Estimated by a model fitted to DFT

{"formula": "trigonal SrMg2Bi2(0001) covered by cubic LuPd(110)", "xc": "ML-estimated r2SCAN+rVV10", "remark": "this method failed a lab check: work of separation", "W_sep [J/m^2]": 1.38}
{"formula": "orthorhombic Fe3Al2Si4(021) covered by cubic Ir(111)", "xc": "ML-estimated r2SCAN+rVV10", "W_sep [J/m^2]": 4.99}
{"formula": "cubic HfO2(110) covered by A15 Nb3Au(110)", "xc": "ML-estimated r2SCAN+rVV10", "remark": "this method failed a lab check: work of separation", "W_sep [J/m^2]": 2.82}
{"formula": "P-3m1 PtTe2(0001) on P213 OsSi(100)", "xc": "ML-estimated r2SCAN+rVV10", "remark": "this method failed a lab check: work of separation", "W_sep [J/m^2]": 1.71}
{"formula": "Ce(001) on OsB2(110) (ruthenium diboride structure)", "xc": "ML-estimated r2SCAN+rVV10", "remark": "this method has passed no lab check, and failed one on pairs that react", "W_sep [J/m^2]": 3.9}
{"formula": "P-421c Pd4Se(100) on P63/mmc Hf(0001)", "xc": "ML-estimated r2SCAN+rVV10", "W_sep [J/m^2]": 5.04}
{"formula": "cubic Fe(111) covered by hexagonal Sc5Si3(0001)", "xc": "ML-estimated r2SCAN+rVV10", "W_sep [J/m^2]": 3.65}
{"formula": "tetragonal Ba4As2O(001) covered by cubic LiZn(111)", "xc": "ML-estimated r2SCAN+rVV10", "remark": "this method failed a lab check: work of separation", "W_sep [J/m^2]": 0.93}
{"formula": "cubic Pd3Sn(110) covered by orthorhombic Zr3AlN(001)", "xc": "ML-estimated r2SCAN+rVV10", "W_sep [J/m^2]": 3.87}
{"formula": "orthorhombic FeAl3Si2(110) covered by orthorhombic BaPd(010)", "xc": "ML-estimated r2SCAN+rVV10", "W_sep [J/m^2]": 1.62}
{"formula": "Pm-3n V3Sb(100) on Cmcm TiSi2(001)", "xc": "ML-estimated r2SCAN+rVV10", "W_sep [J/m^2]": 3.14}
{"formula": "Fm-3m Ir(110) on Cmcm CaAg(001)", "xc": "ML-estimated r2SCAN+rVV10", "W_sep [J/m^2]": 3.16}